ML estimates for materials that may not exist (not calculations):

KPb4(VO4)3 (space group R3c); ML-r²SCAN; vibrational contribution to the free energy at 298 K 12 meV per atom
NiTiTeO6 (space group P-31c); ML-r2SCAN+U; vibrational contribution to the free energy at 298 K 52 meV per atom
CaGe3Se4 (space group Pm); ML-r²SCAN; vibrational contribution to the free energy at 298 K -43 meV per atom
TmTl5SbSeO6 (space group R-3m); ML-r²SCAN; vibrational contribution to the free energy at 298 K -25 meV per atom
YAlTeO6 (space group P-31c); ML-r²SCAN; vibrational contribution to the free energy at 298 K 58 meV per atom
NaDyS2 (space group R-3m); ML-r²SCAN; vibrational contribution to the free energy at 298 K -16 meV per atom
Sc4AgBiS8 (space group R3m); ML-r2SCAN+rVV10; vibrational contribution to the free energy at 298 K -10 meV per atom
Ir5ZnSe (space group P4/mmm); ML-r²SCAN; vibrational contribution to the free energy at 298 K -35 meV per atom
Y3AsP2O12 (space group C2/c); ML-r²SCAN; vibrational contribution to the free energy at 298 K 59 meV per atom
VRhSn (space group F-43m); ML-r²SCAN; vibrational contribution to the free energy at 298 K -14 meV per atom
K2InSn2 (space group P63/mcm); ML-r²SCAN; vibrational contribution to the free energy at 298 K -71 meV per atom
gallium trichloride (space group P-4m2); ML-r2SCAN+rVV10; vibrational contribution to the free energy at 298 K -27 meV per atom
Ni3Ir2 (space group C2/m); ML-r²SCAN; vibrational contribution to the free energy at 298 K -16 meV per atom
BeI2 (space group P-62m); ML-r2SCAN+rVV10; vibrational contribution to the free energy at 298 K -41 meV per atom
tricopper silicide (space group Cmcm); ML-r²SCAN; vibrational contribution to the free energy at 298 K -11 meV per atom
CdTlHgSiSe4 (space group I-4); ML-r²SCAN; vibrational contribution to the free energy at 298 K -60 meV per atom